Predictions of a model fitted to DFT for known or invented materials (not simulated directly):

Q: What does ML-r²SCAN+rVV10 with HSE06 band edges give for ZnGeAs$_{2}$(100) [I$\bar{4}$2d] covered by AuSn(10$\bar{1}$1) [P6$_{3}$/mmc] (remark: this method failed a lab check)?
A: The electron Schottky barrier is 0.7 eV.